Estimated by a model fitted to DFT

Te(10-10) covered by SrCl₂(111); estimated r2SCAN+rVV10; work of separation: 0.2 J/m²
TiH₂(101) covered by TaS₂(0001); estimated r2SCAN+rVV10; work of separation: 1.4 J/m²
CuGaSe₂(101) covered by Mo(110); estimated r2SCAN+rVV10 (remark: this method failed a lab check: work of separation); work of separation: 2.4 J/m²
Pm-3m HoHg(100) on Pm-3n Mo3Ge(111); estimated r2SCAN+rVV10; work of separation: 3.6 J/m²
ZrB₂(10-11) covered by RuAl(100); estimated r2SCAN+rVV10; work of separation: 5.6 J/m²
SrNb₄O₆(001) covered by TaB(001); estimated r2SCAN+rVV10; work of separation: 2.5 J/m²
KCl(100) covered by Sr₄P₂O(101); estimated r2SCAN+rVV10; work of separation: 0.5 J/m²
ScAl₃(100) covered by Ta(110); estimated r2SCAN+rVV10; work of separation: 3.9 J/m²
TiAlN₂(110) [rock salt (100)] covered by Tm(0001); estimated r2SCAN+rVV10; work of separation: 2.5 J/m²
P63/mmc MnTe(10-12) on Fddd RuGa2(010); estimated r2SCAN+rVV10; work of separation: 1.5 J/m²
InS(010) covered by Co₂MnGe(111); estimated r2SCAN+rVV10 (remark: this method failed a lab check: work of separation); work of separation: 2.5 J/m²
TbVO₄(110) covered by B₆O(10-11); estimated r2SCAN+rVV10; work of separation: 2.2 J/m²